Machine-learning estimates, not calculations

At the ML-predicted HSE06 level, substitutional silver on the gallium sublattice next to magnesium replacing a gallium atom in zinc-blende GaAs shows a binding energy of the 0 complex of 0.19 eV.
According to ML-estimated HSE06, a nearest-neighbor pair of a vacant In site and a Cl atom occupying an O site in c-In2O3 has a pair binding energy for a Fermi level at the conduction band's bottom of 2.31 eV.
According to ML-estimated HSE06, the first-neighbour pair formed by the Be monovacancy and Mo at a site normally held by Be in wurtzite BeO has a complex binding energy, Mo_Be(+2) + v_Be(-2) → Mo_Be–v_Be(0) of 3.02 eV.
According to estimated HSE06, Ca on the Zn site paired with a vacancy on the Zn site in wurtzite ZnO has a binding energy for E_F pinned at the conduction band's bottom of 0.24 eV.
According to ML-predicted HSE06, interstitial K next to an O interstitial in C [Fd-3m] has an energy released by the reaction K_i(+1) + O_i(0) → K_i–O_i(+1) of 0.98 eV.
According to ML-predicted HSE06, Mg on Ga's site next to Ta on Ga's site in zinc-blende GaSb has a charge-conserving binding energy for Mg_Ga(-1) + Ta_Ga(0) → Mg_Ga–Ta_Ga(-1) of 0.02 eV.
At the estimated HSE06 level, the C_O-F_O complex in rhombohedral LaAlO3 [R-3c] shows an energy lowering upon pairing, C_O(0) + F_O(+1) → C_O–F_O(+1) of 0.2 eV.
According to estimated HSE06, Si on Sn's site next to Y on Sn's site in litharge-type SnO has a binding energy associated with Si_Sn(0) + Y_Sn(+1) → Si_Sn–Y_Sn(+1) of 0.18 eV.
According to estimated HSE06, the nearest-neighbour pair of the C-on-Zr substitution and the Ti-on-Zr substitution in monoclinic ZrO2 has a binding energy of the -5 complex of -0.21 eV.
According to estimated HSE06, the V_Hf-O_i pair in monoclinic HfO2 [P21/c] has a pair binding energy for a Fermi level at the conduction band's bottom of -0.61 eV.
At the surrogate HSE06 level, Al on Hf's site next to Mn on Hf's site in Hf0.5Zr0.5O2 in hafnia's polar orthorhombic form, with Hf and Zr in alternate (001) planes shows a binding energy of the complex formed via Al_Hf(0) + Mn_Hf(+2) → Al_Hf–Mn_Hf(+2) of 0.54 eV.
According to ML-HSE06, the Nb-on-Ga substitution directly beside one P atom in place of a host In atom in crystalline InGaZnO4, with Ga and Zn ordered in rows has a reaction energy gain for Nb_Ga(+2) + P_In(0) → Nb_Ga–P_In(+2) of 0.44 eV.